Machine-learning estimates, not calculations

tetragonal SrTiO3 [I4/mcm], S on O's site next to interstitial Sr / ML-estimated HSE06 / pair binding energy (neutral pair from neutral constituents, energy released on pairing): 0 eV
titanium dioxide [P42/mnm], interstitial F diffusion, rutile, 1- charge state / ML-r²SCAN / migration barrier: 0.71 eV
HZO [Pc], pair made of a Lu-for-Hf substitution and a Sc-for-Hf substitution, ordered alloy / estimated HSE06 (remark: shallow levels aren't counted) / (0/−2) thermodynamic transition level above the valence band edge: 1.17 eV
CaF2 [Fm-3m], Au migration by the interstitial mechanism, fluorite-type, charge +1 / ML-r²SCAN / migration barrier: 1.25 eV